Properties predicted by machine learning for materials that may not exist:

With an ML model of the study of a defect (r2SCAN, against HSE06's band edges), we obtain for Cr_Ge in Be2Ge2As3P (space group C2, #5) (remark: further charges may be stable) a defect formation energy for a midgap Fermi level, minimized over the allowed atomic chemical potentials of 1.33 eV.